Rough figures, taken from calculations and perturbed at random

formula; space group; case; functional; remark; result
Si-I; -; S_Si substitution next to a C interstitial; approximate HSE06; S_Si–C_i can rearrange into a lower defect; binding energy associated with S_Si(+1) + C_i(0) → S_Si–C_i(+1) 1.81 eV
α-SnO; P4/nmm; complex of an empty O lattice site and In at a site normally held by Sn at nearest-neighbour separation; approximate HSE06; -; binding energy (positive if they attract) (In_Sn(-1) + v_O(0) → In_Sn–v_O(-1)) -0.11 eV
monoclinic ZrO2; -; Cl_O-N_O complex; approximate HSE06; Cl_O–N_O(+5) may not be converged; stabilization energy of the pair in Cl_O(+1) + N_O(+4) → Cl_O–N_O(+5) 0.11 eV
monoclinic HfO2; P21/c; Si on Hf's site next to W on Hf's site; approximate HSE06; -; binding energy (positive if they attract) (Si_Hf(-1) + W_Hf(-1) → Si_Hf–W_Hf(-2)) 0 eV
bulk hexagonal BN; -; C on N's site next to Mg on B's site; approximate HSE06; C_N–Mg_B(-1) has rearranged away from the named sites; energy gain upon C_N(0) + Mg_B(-1) → C_N–Mg_B(-1) 0.81 eV
β-Ga2O3; -; C substituting for O next to In on the Ga site; approximate HSE06; -; binding energy (positive if they attract) (C_O(-2) + In_Ga(0) → C_O–In_Ga(-2)) 0.01 eV
wurtzite GaN; -; complex of Ca substituting for Ga and Li at a Ga site; approximate HSE06; -; binding energy for E_F pinned at mid-gap -0.23 eV
zinc-blende GaAs; F-43m; oxygen in place of one arsenic atom beside arsenic at a gallium site; approximate HSE06; -; binding energy (positive if they attract) (As_Ga(0) + O_As(+1) → As_Ga–O_As(+1)) 2.29 eV
bixbyite In2O3; -; Zn occupying one In site in the first coordination shell of F occupying one O site; approximate HSE06; -; binding energy of the neutral pair 1.93 eV
rhombohedral LaAlO3; R-3c; N-on-O substitution with substitutional Ca on the La site as its nearest neighbour; approximate HSE06; -; association energy for Ca_La(0) + N_O(+4) → Ca_La–N_O(+4) 1.9 eV
4H-SiC; -; complex of substitutional B on the Si sublattice and a C atom at an interstitial site; approximate HSE06; -; association energy for B_Si(-1) + C_i(+2) → B_Si–C_i(+1) 3.96 eV
HfZrO4; Pc; Y_Hf substitutional defect paired with Ti substituting for Hf at nearest-neighbour distance, an ordered alloy; approximate HSE06; -; binding energy (positive if they attract) (Fermi level at mid-gap) 0.14 eV